# Values estimated by a neural network for real and hypothetical materials (not calculations)

ML-r2SCAN run on Ag5As in Cmmm finished: plasma frequency = 5.75 eV
ML-PBEsol run on Ni2CuC2 in P4/mbm, (201) surface finished: surface energy = 1.32 J/m²
an ML model of the study of a defect (r²SCAN, against HSE06's band edges) run on SrSiO3 in C2/c, H_i (remark: further charges may be stable) finished: defect's formation energy in mid-gap, under the growth that favours it = 1.12 eV
ML-r2SCAN run on Mg4Ge in P4/nmm finished: bulk modulus = 46.3 GPa
ML-r²SCAN+D4 run on In4Nb7SbF48 in P1, (102) surface finished: surface energy = 0.15 J/m²
ML-HSE06 run on CaSrSi2O6 (010) in C2/c, from the bulk band edges finished: ionization potential = 7.60 eV
ML-r²SCAN on a learned potential's paths run on Sr2OS in I-42d, diffusion of interstitial strontium, ion charge: 2, path: the easiest finished: migration barrier = 0.57 eV
ML-RPBE run on Ga3Se2 in R32, (10-11) surface finished: adsorption energy of H by RPBE = 0.35 eV
ML-r2SCAN run on Ni5GaAs2 in Immm finished: bulk modulus = 163 GPa
ML-r²SCAN+U and HSE06 run on Li4Mn2TiSnO8 in P4_122 finished: electronic permittivity = 3.87
ML-r²SCAN+rVV10 run on amorphous Co0.24As0.06Sb0.08Se0.62 (remark: a learned potential made the glass) finished: formation energy = -0.25 eV/atom
ML-r2SCAN run on In4Sb3As9 in R3 finished: bulk modulus = 42.6 GPa